Surrogate-model predictions for real and hypothetical materials:

Formula & Symmetry & Theory & r²SCAN energy gap with spin-orbit interaction [eV] \\
\hline
BeSiP2 & I-42d & ML-r²SCAN + spin-orbit coupling & 1.45 \\